Task: estimate the ML-r2SCAN+U result for IrMnSiO6 [P-31c].
Answer: plasma frequency 1.16 eV